Learned estimates of DFT results for possibly hypothetical materials:

crystal & theory & remark & result \\
\hline
cubic Ar(110)/hexagonal MoTe$_2$(0001) stack & ML-r2SCAN+rVV10 with HSE06 band edges & - & valence band lineup (Ar measured from MoTe$_2$) -5.96 eV \\
GaAsP (P content 31.25%)/Hg$_{0.125}$Mg$_{0.875}$S$_{0.5625}$Se$_{0.4375}$ interface, (001) orientation, at the in-plane lattice constant of InP & ML-HSE06 + spin-orbit coupling & this method failed a lab check & conduction band lineup (Hg$_{0.125}$Mg$_{0.875}$S$_{0.5625}$Se$_{0.4375}$ measured from GaAs$_{0.6875}$P$_{0.3125}$) 0.23 eV \\